Crystal  Method  Remark  Elastic modulus (E) [GPa]
melt-quenched amorphous Ge0.32Sn0.28La0.25In0.15O1.8  ML-r2SCAN+rVV10  a learned potential made the glass  91
melt-quenched amorphous Ga0.48Si0.31Nb0.21O1.865  ML-r2SCAN+rVV10  a learned potential made the glass  71